Estimated by a model fitted to DFT

According to ML-predicted r²SCAN+rVV10, the Pt$_{2}$Si(100)/BaGeF$_{6}$(01-12) interface (remark: this method failed a lab check: work of separation) has a work of interfacial separation of 0.5 J/m^2.

At the ML-predicted r²SCAN+rVV10 level, P4/nmm InBi(001) on Im-3m Ta(100) shows a work of interfacial separation of 2.56 J/m^2.

According to ML-predicted r²SCAN+rVV10, the YbIn(100)/TiB$_{2}$(10-11) interface has a work of interfacial separation of 2.17 J/m^2.

At the ML-predicted r²SCAN+rVV10 level, the NbIr(101)/CuBS$_{2}$(110) interface (remark: this method failed a lab check: work of separation) shows a work of interfacial separation of 1.99 J/m^2.

At the ML-predicted r²SCAN+rVV10 level, P42/mnm Ti2N(110) on P63mc CdSe(10-10) (remark: this method failed a lab check: work of separation) shows a work of interfacial separation of 2.47 J/m^2.

At the ML-predicted r²SCAN+rVV10 level, the IrGe(011)/MgF$_{2}$(101) interface (remark: this method failed a lab check: work of separation) shows a work of interfacial separation of 0.44 J/m^2.

According to ML-predicted r²SCAN+rVV10, the Cu(110)/RbI(110) interface (remark: this method failed a lab check: work of separation) has a work of interfacial separation of 0.48 J/m^2.

At the ML-predicted r²SCAN+rVV10 level, Cmcm ZrGe2(010) on Fm-3m LuN(100) (remark: this method failed a lab check: work of separation) shows a work of interfacial separation of 1.41 J/m^2.

At the ML-predicted r²SCAN+rVV10 level, P-3m1 Pr2O3(0001) on P41212 SiO2(101) shows a work of interfacial separation of 2.28 J/m^2.

According to ML-predicted r²SCAN+rVV10, the Ti$_{2}$AlN(0001)/Zr$_{3}$GeO$_{8}$(001) interface (remark: this method failed a lab check: work of separation) has a work of interfacial separation of 4.17 J/m^2.

According to ML-predicted r²SCAN+rVV10, Re(0001)/rock salt-structured ZrC(110) (remark: this method has passed no lab check, and failed one on pairs that react) has a work of separation (WoS) of 4.92 J/m^2.

According to ML-predicted r²SCAN+rVV10, the Zr$_{5}$Al$_{3}$C(10-10)/Si(100) interface (remark: this method failed a lab check: work of separation) has a work of interfacial separation of 2.79 J/m^2.

According to ML-predicted r²SCAN+rVV10, the Mo$_{3}$Ga(100)/Ag(111) interface has a work of interfacial separation of 2.79 J/m^2.

At the ML-predicted r²SCAN+rVV10 level, I-42m Cu2WS4(001) on P42/nmc ZrO2(100) shows a work of interfacial separation of 0.4 J/m^2.

According to ML-predicted r²SCAN+rVV10, the Ni$_{3}$S$_{2}$(10-11)/LaCu$_{2}$(10-11) interface has a work of interfacial separation of 2.25 J/m^2.

According to ML-predicted r²SCAN+rVV10, P-3m1 PtTe2(0001) on I41/amd CaCrO4(101) (remark: this method failed a lab check: work of separation) has a work of interfacial separation of 0.32 J/m^2.

According to ML-predicted r²SCAN+rVV10, the KF(100)/HfSe$_{3}$(001) interface has a work of interfacial separation of 0.24 J/m^2.

According to ML-predicted r²SCAN+rVV10, Pm-3m HoMg(110) on Immm Rb2PtS2(001) (remark: this method failed a lab check: work of separation) has a work of interfacial separation of 0.54 J/m^2.

At the ML-predicted r²SCAN+rVV10 level, the ScPd$_{3}$(111)/rhombohedral Al$_{2}$O$_{3}$(11-23) interface (remark: this method failed a lab check: work of separation) shows a work of interfacial separation of 2.16 J/m^2.

According to ML-predicted r²SCAN+rVV10, the MoN(11-20)/TiTe$_{2}$(0001) interface has a work of interfacial separation of 1.25 J/m^2.

At the ML-predicted r²SCAN+rVV10 level, the ThGe(100)/NiGe(011) interface shows a work of interfacial separation of 1.93 J/m^2.

According to ML-predicted r²SCAN+rVV10, Fd-3m YNi2(100) on I4/m Zr5Te4(100) has a work of interfacial separation of 1.8 J/m^2.

At the ML-predicted r²SCAN+rVV10 level, the Co$_{2}$MnGe(100)/MnAs(10-10) interface shows a work of interfacial separation of 2.78 J/m^2.

According to ML-predicted r²SCAN+rVV10, the HfSi$_{2}$(001)/PbSe(100) interface (remark: this method failed a lab check: work of separation) has a work of interfacial separation of 0.96 J/m^2.